orthorhombic Mg4Nb14O23 (space group Cmmm), O vacancy migration, path: the easiest | ML-r2SCAN on a learned potential's paths | Em: 1.42 eV
monoclinic BeK2S4Si (space group C2), K vacancy migration, ion charge: 1, path: the easiest | ML-HSE06 on a learned potential's paths | Em: 0.38 eV
triclinic AgC5F3O3S (space group P-1), Ag vacancy migration, ion charge: 1, path: the easiest | ML-HSE06 on a learned potential's paths | Em: 0.62 eV
MnSn2SbO8 (space group Cmmm), O migration by the vacancy mechanism, charge: -2, path: the easiest | ML-HSE06 on a learned potential's paths | Em: 1.11 eV
Ta3B4 (space group Immm), B migration by the vacancy mechanism, path: the easiest | ML-r2SCAN on a learned potential's paths | Em: 1.52 eV
AlIn2P2N (space group F-43m), In migration by the vacancy mechanism, charge: 3, path: the easiest | ML-r2SCAN+rVV10 on a learned potential's paths | Em: 1.38 eV
cubic ordered Hg0.125Zn0.875Te (space group F-43m), migration of the Zn interstitial, ion charge: 2, path: the easiest | ML-r2SCAN+rVV10 on a learned potential's paths | Em: 0.59 eV
trigonal Ba5Nb4O15 (space group P-3c1), Ba vacancy migration, ion charge: 2, path: the easiest | ML-r2SCAN on a learned potential's paths | Em: 0.92 eV